Output of a DFT surrogate for real and hypothetical materials (not simulated directly):

ML-r2SCAN+rVV10 with HSE06 band edges run on Ga(010) bonded to YF3(001) (β-YF3 type) finished: Ec − EF at the interface = 4.17 eV
ML-r2SCAN+rVV10 with HSE06 band edges run on Mg(0001) on WO3(−101) (monoclinic tungsten trioxide structure) finished: Ec − EF at the interface = -0.12 eV